These calculated values have been blurred a little, so none is exact

* GaP in F-43m, Ge_Ga-V_Ga pair, q = -2, zinc-blende: approximate HSE06 migration barrier (in all three dimensions) 2.69 eV